{"compound": "Fm-3m Cu(111) on P-43m Cu3NbS4(110), fit 2", "method": "ML-r2SCAN+rVV10 with HSE06 band edges", "remark": "this method failed a lab check", "electron barrier [eV]": 0.98}
{"compound": "chalcopyrite-type CuPN2(100) covered by monoclinic HfTe3(101)", "method": "ML-r2SCAN+rVV10 with HSE06 band edges", "remark": "this method failed a lab check", "electron barrier [eV]": 2.08}